The numbers that follow are not calculations or measurements: all are machine-learned estimates of what the specified method would give. Some random noise has been added.

The relaxed work of separation (cost per unit area of detaching the film, with the impurity on the more favourable face) obtained with estimated r2SCAN+rVV10 for Co-terminated CoSi(111) covered first with a sheet density of 4.5e14 hydrogen atoms per cm² and then with Sn(100) (remark: this method has passed no lab check, and failed one on pairs that react) is 1.15 J m⁻².
Density functional theory with estimated DFT (r2SCAN) puts the work of separation (relaxed, with the impurity staying on whichever surface gives the lower energy) for TiC(001) covered first with 1.8 phosphorus atoms per square nanometre and then with CoAl(110) (remark: not checked against measurements) at 1.9 J m⁻².
For an overlayer of In(101) on NaF(001) with a sheet density of 1.3e15 sulfur atoms per cm² at the buried interface (remark: not checked against measurements), we find the estimated DFT (r2SCAN) impurity-modified work of separation to be about 0.3 J m⁻².
In the case of AlF₃(011̄2) coated with Ti(0001), with a sheet density of 7.6e14 zirconium atoms per cm² at the boundary (remark: this method failed a lab check: a work of adhesion's change between two substrates), the relaxed film-substrate work of separation from estimated r2SCAN+rVV10 is 1.03 J m⁻².
This section concerns Sn(100) on β-gallia-structured Al₂O₃(100) with 0.80 ML of titanium trapped beneath the film (remark: not checked against measurements), whose work of separation after relaxation in estimated DFT (r2SCAN) is 0.10 J m⁻².
If estimated r2SCAN+rVV10 is used for the interface between Tl(0001) and NbB(111) containing carbon impurities at 2.4e14 cm⁻² (remark: this method has passed no lab check, and failed one on pairs that react), the resulting relaxed interfacial work of separation is 1.3 J m⁻².
Within the estimated r2SCAN+rVV10 approximation, the interfacial work of separation (both surfaces relaxed, impurity retained by the one that binds it more strongly) for an overlayer of Ta(110) on YTaO₄(010) with 7.5 fluorine atoms per square nanometre at the buried interface (remark: this method failed a lab check: a work of adhesion's change between two substrates) takes the value 1.1 J m⁻².
Question: For the TiN(001)-on-C49-structured TiSi₂(001) interface carrying 8.4e14 atoms/cm² of zirconium (remark: this method has passed no lab check, and failed one on pairs that react), what is the relaxed film-substrate work of separation in estimated r2SCAN+rVV10? Answer: 2.61 J m⁻².
For a layer of Cr(110) on a substrate of NiGe(011) with hydrogen at an areal density of 11.2 nm^-2 sandwiched between them (remark: not checked against measurements), we find the estimated DFT (r2SCAN) relaxed separation energy per unit area to be about 1.74 J m⁻².
Our estimated DFT (r2SCAN) estimate of the relaxed separation energy per unit area for the Cu(111)/TiN(001) stack with 2.8e14 atoms/cm² of boron between the layers (remark: not checked against measurements) is 2.0 J m⁻².
For the film-substrate work of separation (including relaxation, with the impurity remaining on the surface where it is more stable) for the interface between NiAl(110) and NiSi(111) containing sulfur at 1/3 monolayer coverage (remark: this method has passed no lab check, and failed one on pairs that react), the estimated r2SCAN+rVV10 value is 1.25 J m⁻².
The estimated DFT (r2SCAN) relaxed work of separation (cost per unit area of detaching the film, with the impurity on the more favourable face) for a layer of Al₃Sc(111) on a substrate of Zr-terminated ZrB₂(0001) with 8.9e14 atoms/cm² of chlorine sandwiched between them (remark: not checked against measurements) is 0.04 J m⁻².
Method: estimated r2SCAN+rVV10; property: relaxed separation energy per unit area; structure: Ag(111) on SrO(001) with 3.0e14 titanium atoms per square centimetre between them (remark: this method failed a lab check: a work of adhesion's change between two substrates); value: about 1.8 J m⁻².
Evaluating the film-substrate work of separation (including relaxation, with the impurity remaining on the surface where it is more stable) for the interface between CuAu(101) and 4H-structured SiC(101̄0) containing an amount of sulfur equivalent to 0.45 ML (remark: not checked against measurements) with estimated DFT (r2SCAN) gives 0.7 J m⁻².
The estimated DFT (r2SCAN) relaxed film-substrate work of separation for Rh(001)/PdCoO₂(011̄2) with 7.0 atoms/nm² of oxygen between film and substrate (remark: not checked against measurements) is about 1.5 J m⁻².
The entry for Co(0001) in contact with ZrSiO₄(100) across an interface containing sulfur at a coverage of 0.40 ML (remark: this method failed a lab check: a work of adhesion's change between two substrates) records the estimated r2SCAN+rVV10 interfacial work of separation (both surfaces relaxed, impurity retained by the one that binds it more strongly) as about 0.3 J m⁻².
